# Neural-network predictions for possibly hypothetical materials (not simulated directly)

Task: estimate the ML-r2SCAN on a learned potential's paths result for vacancy-mediated Pt self-diffusion in NiPt3 [P4/mmm] (path: the easiest).
Answer: activation energy for migration 1.18 eV

Task: estimate the ML-r2SCAN on a learned potential's paths result for vacancy-mediated Si self-diffusion in FeGaSiO5 [Pnma] (ion charge: 2, path: the easiest).
Answer: activation energy for migration 2.33 eV

Q: What does ML-r2SCAN on a learned potential's paths give for Ti interstitial migration in MgTi2NbN4 [Cmmm] (path: the easiest)?
A: The activation energy for migration is 1.27 eV.

Task: estimate the ML-HSE06 on a learned potential's paths result for In migration by the interstitial mechanism in ZnInSbPo [R3m] (charge: 3, path: the easiest).
Answer: activation energy for migration 0.54 eV

Q: What does ML-HSE06 on a learned potential's paths give for vacancy-mediated Te self-diffusion in Cs4SnTe6Pb3 [I2_13] (path: the easiest)?
A: The activation energy for migration is 0.59 eV.

Task: estimate the ML-r2SCAN on a learned potential's paths result for O migration by the vacancy mechanism in LuO2 [C2/c] (charge: -2, path: the easiest).
Answer: activation energy for migration 1.03 eV

Task: estimate the ML-r2SCAN+rVV10 on a learned potential's paths result for P interstitial migration in Sn3Bi2P6 [R-3m] (path: the easiest).
Answer: activation energy for migration 0.82 eV

Q: What does ML-r2SCAN on a learned potential's paths give for Nb interstitial migration in Nb5Si2As [I4/mcm] (path: the easiest)?
A: The activation energy for migration is 0.34 eV.

Task: estimate the ML-r2SCAN on a learned potential's paths result for Zn migration by the interstitial mechanism in Mg14FeZn [Amm2] (path: the easiest).
Answer: activation energy for migration 0.34 eV

Task: estimate the ML-r2SCAN on a learned potential's paths result for vacancy-mediated Ag self-diffusion in Ag2SiS3 [P2_1/c] (ion charge: 1, path: the easiest).
Answer: activation energy for migration 0.17 eV

Q: What does ML-r2SCAN on a learned potential's paths give for vacancy-mediated La self-diffusion in LaPd2P2 [I4/mmm] (path: the easiest)?
A: The activation energy for migration is 3.44 eV.

Q: What does ML-r2SCAN on a learned potential's paths give for Ge interstitial migration in HfGe2 [Cmcm] (path: the easiest)?
A: The activation energy for migration is 0.42 eV.

Q: What does ML-HSE06 on a learned potential's paths give for vacancy-mediated Bi self-diffusion in Bi2SeO2 [Immm] (ion charge: 3, path: the easiest)?
A: The activation energy for migration is 1.23 eV.

Task: estimate the ML-r2SCAN on a learned potential's paths result for vacancy-mediated Be self-diffusion in Cu2BeO3 [Pmmn] (ion charge: 2, path: the easiest).
Answer: activation energy for migration 1.41 eV

Q: What does ML-r2SCAN on a learned potential's paths give for Zn migration by the vacancy mechanism in Mn2Zn3 [Cmcm] (path: the easiest)?
A: The activation energy for migration is 0.39 eV.

Task: estimate the ML-r2SCAN on a learned potential's paths result for vacancy-mediated Ga self-diffusion in HfNpGa2In [Amm2] (path: the easiest).
Answer: activation energy for migration 0.77 eV

Q: What does ML-HSE06 on a learned potential's paths give for Mg migration by the vacancy mechanism in MgAs2F12 [P-1] (charge: 2, path: the easiest)?
A: The activation energy for migration is 1.67 eV.

Task: estimate the ML-r2SCAN on a learned potential's paths result for Ba interstitial migration in Ba3Ge [Pmmn] (path: the easiest).
Answer: activation energy for migration 0.17 eV

Task: estimate the ML-HSE06 on a learned potential's paths result for Cd interstitial migration in MgCd2S3 [Imm2] (ion charge: 2, path: the easiest).
Answer: activation energy for migration 0.63 eV

Q: What does ML-r2SCAN on a learned potential's paths give for S migration by the vacancy mechanism in Y2AgS [R-3m] (path: the easiest)?
A: The activation energy for migration is 2.15 eV.

Q: What does ML-r2SCAN on a learned potential's paths give for vacancy-mediated O self-diffusion in Sr3ZrO5 [Pmc2_1] (ion charge: -2, path: the easiest)?
A: The activation energy for migration is 0.61 eV.

Task: estimate the ML-r2SCAN on a learned potential's paths result for vacancy-mediated N self-diffusion in Mo3N4 [R3m] (path: the easiest).
Answer: activation energy for migration 2.43 eV

Q: What does ML-HSE06 on a learned potential's paths give for Se migration by the vacancy mechanism in SeSi [P213] (path: the easiest)?
A: The activation energy for migration is 1.03 eV.

Q: What does ML-HSE06 on a learned potential's paths give for Mg interstitial migration in La2MgGeO6 [R-3] (ion charge: 2, path: the easiest)?
A: The activation energy for migration is 0.25 eV.